Output of a DFT surrogate for known or invented materials.

Task: estimate the ML-r²SCAN result for LaCoNi4 in Cmmm.
Answer: electronic DOS at the Fermi energy 0.74 per eV per atom

Task: estimate the ML-r2SCAN+rVV10 result for Ti3InTe3 in P6_3/m.
Answer: electronic DOS at the Fermi energy 0.292 per eV per atom

Task: estimate the ML-r²SCAN result for AlFe5Zr3 in P6_3/mmc.
Answer: electronic DOS at the Fermi energy 0.534 per eV per atom

Task: estimate the ML-r²SCAN result for Ru5TaHf4 in P4/mmm.
Answer: electronic DOS at the Fermi energy 0.376 per eV per atom

Task: estimate the ML-r²SCAN result for YCo2GaC in Cmcm.
Answer: electronic DOS at the Fermi energy 0.555 per eV per atom

Q: What does ML-r²SCAN give for IrZn11Sr in C2/m?
A: The electronic DOS at the Fermi energy is 0.356 per eV per atom.

Q: What does ML-r²SCAN give for Ga5Rh3In2 in Ibam?
A: The electronic DOS at the Fermi energy is 0.330 per eV per atom.

Task: estimate the ML-r²SCAN result for In2Au2Ni3 in Imm2.
Answer: electronic DOS at the Fermi energy 0.525 per eV per atom

Q: What does ML-r²SCAN give for Ga3Ti2Pt3 in P63/mcm?
A: The electronic DOS at the Fermi energy is 0.423 per eV per atom.

Q: What does ML-r²SCAN give for Cr4C3 in C2/m?
A: The electronic DOS at the Fermi energy is 0.441 per eV per atom.

Q: What does ML-r²SCAN give for SrCuRhZr in Cm?
A: The electronic DOS at the Fermi energy is 0.608 per eV per atom.

Task: estimate the ML-r²SCAN result for Ga9Pd3La in C2/m.
Answer: electronic DOS at the Fermi energy 0.295 per eV per atom